Estimates, from a fitted model

# ML-estimated band gap [eV]; ML-estimated volume modulus [GPa]; ML-estimated average volume per atom [Å³]; ML-estimated Debye temperature [kelvin]
AgBi$_{0.98}$In$_{0.02}$ZrS$_{4}$, 1.3, 57, 22.9, 210
Al$_{0.2}$B$_{15.8}$H$_{12}$Rh, 3.3, 29.9, 8.90, 474
SrMo$_{2}$O$_{6}$, 1.5, 85, 13.85, 376
CaPrTeO$_{6}$, 3.8, 109, 14.10, 405
Ba$_{0.4}$Sr$_{0.6}$Na$_{2}$GeSe$_{4}$ (P3$_{1}$), 2.6, 29.2, 27.0, 211
ErCoH$_{2}$Se$_{6}$O$_{16}$, 3.3, 32.8, 13.67, 277
AgSbMoO$_{6}$, 2.7, 90, 13.13, 320
Cd$_{0.54}$Hg$_{0.46}$Se, 0.72, 52, 28.4, 162